Predictions of a model fitted to DFT (not first-principles results):

With ML-r2SCAN+U, we obtain for the (011) surface of NaGdMgTe3 (space group Cmcm) a surface energy of 0.30 J/m2.
With ML-r2SCAN+U, we obtain for NaCr2O4 (space group C2/c) a mean electron mass of 6.1 m_e.